Estimated by a model fitted to DFT

Task: estimate the ML-estimated HSE06 result for the Hf_C–Al_Si pair in 4H-SiC.
Answer: complex binding energy (positive = bound) for Al_Si^{×} + Hf_C^{•••} → (Al_Si–Hf_C)^{•••} 1.69 eV